non-crystalline Ca21.5Si16.2Ti2.8O59.5
functional: ML-r2SCAN+rVV10
remark: a learned potential made the glass
Young's modulus (Y): 73 GPa

amorphous Ta27Te49Si24
functional: ML-r2SCAN+rVV10
remark: a learned potential made the glass
Young's modulus (Y): 37.6 GPa